Approximate values: calculated results with some random noise added.

If you need the metastable trap depth E_c − E_t (3+/2+) for substitutional As adjacent to interstitial Si in c-Si, approximate HSE06 gives about 1.5 eV.
Note on F substituting for O adjacent to Ti substituting for Hf in zircon-type HfO4Si: metastable trap depth E_c − E_t (1−/2−) with approximate HSE06 is about 0.02 eV.
The approximate HSE06 metastable trap depth E_c − E_t (0/1−) for Be substituting for Ga adjacent to a Sb vacancy in GaSb-I is 0.0 eV.
[approximate HSE06] The metastable trap depth E_c − E_t (0/1−) for Al substituting for Y adjacent to interstitial O in cubic O3Y2 (Ia-3, No. 206) is about 2.31 eV.
The approximate HSE06 metastable trap depth E_c − E_t (3+/2+) for W on In's site next to interstitial O in InGaZnO4 (P2/m, an ordered alloy) is 0.57 eV.
For the metastable trap depth E_c − E_t (3−/4−) for Si substituting for Al adjacent to Zn substituting for Al in α-Al2O3 (remark: some electrons of Si_Al–Zn_Al(-4) may be the host's own; Si_Al–Zn_Al(-4) may not be converged), the approximate HSE06 value is 0.54 eV.
If you need the metastable trap depth E_c − E_t (3−/4−) for interstitial O next to interstitial O in HfO2 (Pca21) (remark: O_i–O_i(-4) may not be converged), approximate HSE06 gives 4.45 eV.
In approximate HSE06, the metastable trap depth E_c − E_t (2+/1+) associated with P on Si's site next to Si on N's site in β-Si3N4 (P63/m) (remark: P_Si–Si_N(+2) can rearrange into a lower defect; the host may rearrange around P_Si–Si_N(+2); P_Si–Si_N can rearrange into a lower defect) is 2.9 eV.
The approximate HSE06 functional places the metastable trap depth E_c − E_t (5+/4+) for C substituting for O adjacent to Y substituting for Hf in ordered Hf0.5Zr0.5O2 (Pc, No. 7, compositionally ordered alloy) (remark: the host may rearrange around C_O–Y_Hf(+5); C_O–Y_Hf(+5) may not be converged) at 2.7 eV.
